| Crystal | Space group | Functional | Remark | Result |
|---|---|---|---|---|
| La5PdIn2 intermetallic | P4/mmm | ML-DFT-r2SCAN | - | shear modulus 17 GPa |
| K(110) on top of Li2O(111) | - | ML-r2SCAN+rVV10 | this method failed a lab check | work of separation 0.2 J/m² |
| CaCoTeO5 | C2/c | ML-r2SCAN+U and HSE06 | - | static dielectric constant 12 |
| ScNi4Al8 intermetallic | I4/mmm | ML-DFT-r2SCAN | - | plasma frequency 4.1 eV |